Estimates, from a fitted model

Each compound, then its ML-estimated Debye temperature θ_D [K]
CoErTe, 281
Na₀.₀₄Sn₀.₉₆S, 221
Sc₀.₄₉Cr₀.₅₁ (space group #194), 360
NdSi₂Ni (space group #63), 442
CsSiSN, 199
manganese diantimonide, 246
F₅NbTl₈N₈, 154
InCuS₁.₈O₀.₂, 266
NaMgP, 432
SrP₂H₁₂CO₁₁Br₂, 312
Y₃Cu, 213
Sr0.1Ca0.9Al2Sn2, 275
Si₃PdP₂, 484
Ce₀.₉Yb₀.₁, 131
KFe2P2, 341
TmGaAg, 267
CaRuSi₃, 416
BaMg₆Ti₁₂SbO₆, 447
BaAg3C, 187
Lu₂Mn₀.₃Fe₂.₇Si₅ (space group #128), 422
SmNi₃.₈₉Cu₀.₁₁B, 416
CrO2C, 571
TmCrGe₃, 280
Sr₀.₆Ba₀.₄, 128
LaAl₂Ag₅ (space group #139), 234
Rh0.2275Ir0.6825Se2, 240
Nb₀.₉₄Ru₀.₀₆P₀.₉₅, 530
PtBi₃, 138
Bi₂Te₀.₃₃Se₂.₆₇, 177
EuSbTe, 188
Na2Al1.8In0.2Sb3 (space group P21/c), 205
Mo2TiInC2, 456